{"formula": "orthorhombic chromium vanadate (110) surface", "sg": "Pnma", "xc": "ML-r2SCAN+U", "E_vac − E_VBM [eV]": 7.00}
{"formula": "orthorhombic CaBe₈As₂N₄ (121) surface", "sg": "Immm", "xc": "ML-r2SCAN+rVV10", "E_vac − E_VBM [eV]": 4.09}
{"formula": "tetragonal Sr₃PbSe₂S₂ (001) surface", "sg": "P4/mmm", "xc": "ML-r2SCAN+rVV10", "E_vac − E_VBM [eV]": 4.47}
{"formula": "In3AlN4", "sg": "Cm", "case": "(010) surface", "xc": "ML-r²SCAN", "E_vac − E_VBM [eV]": 5.34}
{"formula": "triclinic CaH₄V₂O₈ (010) surface", "sg": "P1̄", "xc": "ML-r2SCAN+rVV10", "E_vac − E_VBM [eV]": 7.55}
{"formula": "orthorhombic silver trifluoride (010) surface", "sg": "Pna2₁", "xc": "ML-r2SCAN+rVV10", "E_vac − E_VBM [eV]": 9.22}
{"formula": "rhombohedral BaHf(GaO₃)₂ (101̄4) surface", "sg": "R3̄", "xc": "ML-r²SCAN", "E_vac − E_VBM [eV]": 6.10}
{"formula": "monoclinic Te₅Hg₂O₁₂ (100) surface", "sg": "P2₁/m", "xc": "ML-r2SCAN+U+rVV10", "E_vac − E_VBM [eV]": 6.38}